1. film of orthorhombic CuSe2(101) on tetragonal CdZnTe2(100) [zincblende (110)]: ML-r²SCAN+rVV10 with HSE06 band edges (remark: this method failed a lab check) electron Schottky barrier 1.18 eV